Output of a DFT surrogate for possibly hypothetical materials (not first-principles results)

ZrPd(111) surface (Pm-3m) by ML-r2SCAN → work function 3.5 eV